Source of all values: a machine-learned model estimating the named method's output, not calculations or measurements. Some random noise has been added.

For a system consisting of an interface holding H at a coverage of 0.50 ML between Ag(111) and Ta-ended tungsten carbide-type TaN(10-11) (remark: not checked against measurements), the estimated r2SCAN work of separation after relaxation is about 1.0 J/m2.
Density functional theory with estimated r2SCAN puts the relaxed work of separation (impurity left on the energetically preferred surface) for a layer of TiAl(101) on a substrate of CaO(001) (rock salt structure) with 0.90 ML of B sandwiched between them (remark: not checked against measurements) at 1.3 J/m².
Evaluating the interfacial work of separation (both surfaces relaxed, impurity retained by the one that binds it more strongly) for the Ni(001)-on-Al2O3(11-20) (corundum structure) interface carrying H at 0.67 monolayer coverage (remark: this method failed a lab check: a work of adhesion's change between two substrates) with estimated r2SCAN+rVV10 gives about 1.2 J/m².
Entry for Co(0001)/fluorite-type CaF2(111) with 3.9e14 F atoms per square centimetre between film and substrate (remark: not checked against measurements): estimated r2SCAN work of separation after relaxation = about 0.3 J/m².
In the case of the Ga(010)/bixbyite-type Y2O3(110) interface with 3.8e14 atoms/cm² of Mg (remark: this method failed a lab check: a work of adhesion's change between two substrates), the work of separation from estimated r2SCAN+rVV10 is 1.67 J/m².
For VB(101) (CrB structure) covered first with a sheet density of 1.0e15 B atoms per cm² and then with NiAl(110) (remark: this method has passed no lab check, and failed one on pairs that react), the estimated r2SCAN+rVV10 work of separation after relaxation is 3.53 J/m2.
